Every entry in this file is a machine-learned estimate of what the listed functional would return, not a calculated or measured result. Some random noise has been added.

In the case of an interstitial Mo atom and substitutional Sb on the B site in adjacent positions in the zinc-blende BAs lattice (remark: all defects neutral), the pairwise binding energy from estimated HSE06 is -0.48 eV.
The estimated HSE06 defect binding energy (pair and separate parts all uncharged, positive means bound) for one Hf atom in place of a host B atom immediately neighbouring the Sb-on-As substitution in BAs is 1.0 eV.
Estimated HSE06 | the 1NN complex of an extra Ag atom between lattice sites with interstitial Cu in bulk hexagonal BN | neutral binding energy (referenced to the two isolated neutral defects, positive if pairing is favoured) | about 1.4 eV
This section concerns substitutional Cl on the O site as a nearest neighbour of substitutional P on the O site in cuprite Cu2O, whose binding energy (cost of moving the two defects far apart, all species neutral) in estimated HSE06 is 2.5 eV.
Here the binding energy (cost of moving the two defects far apart, all species neutral) for P at a site normally held by C adjacent to the W_Si substitutional defect in 3C-SiC is given by estimated HSE06 as about 2.1 eV.
According to estimated HSE06, the pair binding energy (neutral charge states, negative if unbound) for an empty Si lattice site next to a single Pd atom replacing N in orthorhombic Si2N2O equals 6.1 eV.
For the Sc-on-Ti substitution directly beside substitutional Mo on the Ti site in rutile TiO2, estimated HSE06 gives the neutral-state binding energy as about 1.2 eV.
Estimated binding energy (drop in energy from two distant neutral defects to one neutral pair) for one Sc atom in place of a host Te atom and a single W adatom side by side in monolayer MoTe2 (estimated HSE06): about 1.8 eV.
Here the pairing energy (isolated neutral defects minus neutral pair, positive if bound) for the nearest-neighbour pair of the Ag interstitial and the Co interstitial in SrTiO3 (I4/mcm) is given by estimated HSE06 as about 0.3 eV.
Result for a single Na interstitial and the Mo interstitial on neighbouring sites in CdTe, estimated HSE06 level, pair binding energy (neutral charge states, negative if unbound): 1.0 eV.
Method: estimated HSE06; property: neutral-pair binding energy; structure: a defect pair in hexagonal La2O3 with Bi substituting for La next to the Fe_i defect; value: about 1.4 eV.
According to estimated HSE06, the defect-pair binding energy for the Mn adatom and a vacancy on the W sublattice side by side in monolayer WS2 (remark: all defects neutral) equals 5.6 eV.
